In place of calculations or measurements, all entries below give a machine-learned model's estimate of what the named method would yield. Some random noise has been added.

If estimated HSE06 is used for the $\mathrm{Bi_{La}}$-$\mathrm{Au_{La}}$ complex in hexagonal La$_2$O$_3$ (P-3m1), the resulting pair binding energy (positive = bound) for neutral defects is about 3.4 eV.
The estimated HSE06 data give the E<sub>bind</sub> (neutral defects, isolated defects minus complex) for a pair made of the hydrogen interstitial and the ruthenium interstitial in 4H-carborundum as about 1.9 eV.
Note on substitutional tin on the Si site at an interface site in the Gd$_3$Si$_5$/SiGe(100) stack (remark: an idealized interface): interfacial segregation energy (energy at the preferred interface site, taking the semiconductor interior as zero) with estimated r2SCAN is about -0.2 eV.
The estimated r2SCAN result for the minimum segregation energy (interface minus semiconductor interior, at the most favourable site) of the C_i defect sitting between the CoSi film and the Si(111) surface (remark: an idealized interface) is about -2.3 eV.
System: the W-Ti pair (W_i–Ti_i) in beta-Ga2O3; functional: estimated HSE06; pairing energy (positive means attraction) for neutral pair from neutral constituents: about -0.2 eV.
Next is the niobium interstitial at the interface of ZrSi$_2$ on Ge(100) (remark: an idealized interface), where estimated r2SCAN puts the interface segregation energy at about -2.8 eV.
Using estimated HSE06, we find that the total cluster binding energy for the BTeV complex in diamond cubic elemental silicon (remark: all defects neutral) is 3.89 eV.
The dopant segregation energy (positive if the dopant prefers the semiconductor interior to every interface site) that estimated r2SCAN assigns to the In_Ge substitutional defect at the interface of Ge(111) with an overlayer of TiSi (FeB type) (remark: an idealized interface) is about -0.9 eV.
In this work, the E$_b$ for neutral pair from neutral constituents (energy released on pairing) for a Cl–N defect pair ($\mathrm{Cl_{O}}$–$\mathrm{N_{i}}$) in cassiterite (tin dioxide) at the estimated HSE06 level is about 1.4 eV.
This section concerns the Cd-N pair (Cd_{Ge}–N_{Si}) in zinc blende SiGe (F-43m, ordered mixed crystal), whose E_b for neutral defects (energy released on pairing) in estimated HSE06 is about 2.3 eV.
Here the binding energy (positive if they attract) (between neutral defects) for Ag on Si's site next to O on Si's site in zinc-blende SiGe (F-43m, an ordered alloy) is given by estimated HSE06 as 1.34 eV.
